* Mg solute in Ir at 500 K: ML-r²SCAN grain boundary segregation free energy -0.4 eV
* Ga9Ni2Y3 in Immm, No. 71: ML-r²SCAN+rVV10 compression modulus 99 GPa
* H16C12N3O5 in P212121, No. 19, (110) facet, from the bulk band edges: ML-HSE ionization energy 6.6 eV
* Hf3Rh2Zr in P4/mmm, No. 123, Rh/Zr site exchange, charge: 0: ML-r²SCAN defect formation energy E_form of a closely spaced antisite pair 1.4 eV
* CuTmZn4 in P-6m2, No. 187: ML-r²SCAN electron-phonon resistivity at 300 K 16 uOhm cm
* non-crystalline Hf0.85Al0.15O1.7N0.15: ML-r²SCAN with HSE06's shift (remark: a learned potential made the glass; this method failed a lab check) estimated optical band gap E_g from the Tauc plot 4.6 eV
* BaO3Zr in Pm-3m, No. 221, N substituting for O: ML-r²SCAN with HSE06 band edges (remark: further charges may be stable) (0/-) level relative to the valence band maximum 1.9 eV
* amorphous Si29As7Te45S19: an ML model of a learned potential density (d) 3.7 g cm⁻³
* Ge4STe3 in R3m, No. 160: ML-r²SCAN electronic dielectric permittivity ε_el (r2SCAN meta-GGA) 32
* Mg9In3Bi6Sb in P21/m, (10-1) surface: ML-r²SCAN+rVV10 surface formation energy 0.5 J m-2
* BiOsF7 in P1: ML-r²SCAN+rVV10 formation enthalpy -2.2 eV atom⁻¹
* Ba2YSbO6 in Pn-3: ML-HSE estimated electronic band gap 5.7 eV
* Ga2Co6N3 in P-6m2: ML-r²SCAN estimated electronic band gap 0.0 eV
* I41md NbSb(001) on Fd-3m ZnAl2S4(100): ML-r²SCAN+rVV10 (remark: this method failed a lab check) work of interfacial separation 2.2 J m-2
* PdPtRhSb in P4/nmm, No. 129: ML-r²SCAN plasma energy ħω_p 4.5 eV
* Ag2NiTh5 in C2/c, No. 15: ML-r²SCAN plasma energy ħω_p 2.4 eV